* single-layer hafnium diselenide supported on zirconium silicon sulfide: ML-r²SCAN+rVV10 work of separation without relaxation 0.27 J/m2
* monolayer h-BN on TiSe2: ML-r²SCAN+rVV10 work of separation without relaxation 0.26 J/m2
* single-layer hafnium diselenide supported on Ta2Se: ML-r²SCAN+rVV10 work of separation without relaxation 0.38 J/m2
* single-layer zirconium diselenide supported on gallium(010): ML-r²SCAN+rVV10 work of separation without relaxation 0.77 J/m2
* single-layer MoSSe (Se side down) supported on graphite: ML-r²SCAN+rVV10 work of separation without relaxation 0.33 J/m2
* single-layer molybdenum diselenide supported on platinum ditelluride: ML-r²SCAN+rVV10 work of separation without relaxation 0.28 J/m2
* monolayer ZrNCl on Pd(100): ML-r²SCAN+rVV10 work of separation without relaxation 0.57 J/m2
* single-layer phosphorene supported on Pt3Sn(111): ML-r²SCAN+rVV10 work of separation without relaxation 2.09 J/m2